Machine-learning estimates, not calculations

Crystal & Theory & Work per unit area to separate the interface into two free surfaces [J m⁻²] \\
\hline
MgI$_{2}$(0001) covered by CaMg$_{2}$N$_{2}$(0001) & ML-predicted r2SCAN+rVV10 & 0.22 \\